Machine-learning estimates, not calculations

Within ML-r²SCAN+rVV10, CsCl-type SmRh(110)/rhombohedral MoS2(0001) (remark: this method failed a lab check: work of separation) is found to have a separation work of 1.3 J/m^2.
Pd(111) on SrVO3(110) (cubic perovskite structure) was studied in ML-r²SCAN+rVV10 (remark: this method has passed no lab check, and failed one on pairs that react), where its ideal work of separation (W_sep) equals 1.3 J/m^2.